# Estimates from a network trained on simulations (not simulated directly)

crystal  space group  system  method  valence band maximum below the vacuum level [eV]
BaMg2P2  P-3m1  (10-12) surface, from the bulk band edges  ML-HSE06  4.2
CsRbUO4  I4mm  (103) surface, from the bulk band edges  ML-HSE06  5.6
(11-21) hexagonal ordered Ba₀.₅Ca₀.₅As surface  P-62m  from the bulk band edges  ML-r2SCAN+rVV10  3.3
(1-20) triclinic La₁₇FeSn₆O₃₆ surface  P1  from the bulk band edges  ML-r2SCAN+U  4.1
(101) orthorhombic Sr₂Si surface  Pnma  from the bulk band edges  ML-HSE06  2.8
orthorhombic Sb₂O₂(TeO₃)  Aem2  (111) surface plane, from the bulk band edges  ML-HSE06  6.1
(01-12) rhombohedral KB₄O₆ surface  R-3  from the bulk band edges  ML-HSE06  6.3
(001) tetragonal LiZn₂GaSe₄ surface  I-42m  from the bulk band edges  ML-HSE06  6.1
(011) monoclinic Sr₂SiS₄ surface  P2₁/m  from the bulk band edges  ML-r²SCAN  5.0
LaYTeO6  P312  (11-22) surface, from the bulk band edges  ML-HSE06  7.7
(01-1) triclinic CaMnF₆ surface  P-1  from the bulk band edges  ML-r²SCAN  9.7
(010) orthorhombic ZnCoS₂ surface  Pmc2₁  from the bulk band edges  ML-HSE06  6.7
Ca2RuO4  P4122  (110) surface, from the bulk band edges  ML-r²SCAN  3.6
(130) monoclinic Ca(SCN)₂ surface  C2/c  from the bulk band edges  ML-r²SCAN  6.7
(001) monoclinic Ba₂BeSbP surface  P2₁/m  from the bulk band edges  ML-r2SCAN+rVV10  2.1
(001) orthorhombic CsAuSe₅ surface  Ibam  from the bulk band edges  ML-r²SCAN  4.6
(110) orthorhombic Cu₂BeSiSe₄ surface  Pmn2₁  from the bulk band edges  ML-HSE06  5.3
(121) tetragonal AgCuAl₂Te₄ surface  I-4  from the bulk band edges  ML-r²SCAN  5.1
(131) monoclinic KTlO surface  C2/m  from the bulk band edges  ML-r²SCAN  3.5
(101) orthorhombic Sr₃Co₂N₄ surface  Pnnm  from the bulk band edges  ML-HSE06  3.1
(001) orthorhombic NiW₂O₇ surface  Pnma  from the bulk band edges  ML-HSE06  9.0
(11-20) rhombohedral Sr₄PdSe₆ surface  R-3c  from the bulk band edges  ML-r²SCAN  4.0
BaZn2P2  P-3m1  (0001) surface, from the bulk band edges  ML-HSE06  4.8
(110) orthorhombic VO₂ surface  Pca2₁  from the bulk band edges  ML-HSE06  6.9
Zr2N2S  Pnnm  (001) surface, from the bulk band edges  ML-r²SCAN  6.2
(010) orthorhombic Ga₆CuPtWO₁₅ surface  Pnnm  from the bulk band edges  ML-HSE06  8.3
ZnRu2O5  Cmcm  (010) surface, from the bulk band edges  ML-HSE06  6.9
(02-1) triclinic C₁₂H₁₇NO₂S₄ surface  P-1  from the bulk band edges  ML-HSE06  5.5
MgFeO2Br  Cmcm  (110) surface, from the bulk band edges  ML-r²SCAN  6.8
(0001) rhombohedral Li₁₆Nb₂ON₈ surface  R-3  from the bulk band edges  ML-HSE06  4.0
AlSb(BO3)2  C2  (13-1) surface, from the bulk band edges  ML-r²SCAN  7.9
(001) monoclinic LaAsO₃ surface  P2₁/m  from the bulk band edges  ML-r²SCAN  5.5